Crystal  Symmetry  System  Functional  Remark  Result
K2ZrSc2Nb2Ge3O17  P-1  Zr on Ge's site, in the growth that favours it most  ML-r2SCAN with HSE06 band edges  further charges may be stable  ΔHf (EF = E_VBM + Eg/2) 1.02 eV
In0.3125Al0.375Ga0.3125As0.4375P0.5625/GaAs0.8125P0.1875 heterojunction, (001) orientation, at the in-plane lattice constant of GaAs  -  -  ML-HSE06 with spin–orbit coupling  this method failed a lab check  conduction-band offset (GaAs0.8125P0.1875 minus In0.3125Al0.375Ga0.3125As0.4375P0.5625) -0.16 eV